Cd$_2$Cr$_2$ScZrO$_8$ (space group Imma)
functional: ML-r²SCAN+U and HSE06
electronic part of the polarisability (α$_{el}$): 22.0 Å³ per formula unit

CaCN$_2$ (space group P$\bar{3}$m1)
functional: ML-HSE06 hybrid DFT
electronic part of the polarisability (α$_{el}$): 5.53 Å³ per formula unit

Ba$_{12}$SbAsP$_3$N$_3$ (space group C2/m)
functional: ML-r²SCAN and r²SCAN+rVV10
electronic part of the polarisability (α$_{el}$): 85 Å³ per formula unit

Sr2ScRuO6 (space group P-1)
functional: ML-r2SCAN meta-GGA
electronic part of the polarisability (α$_{el}$): 18.3 Å³ per formula unit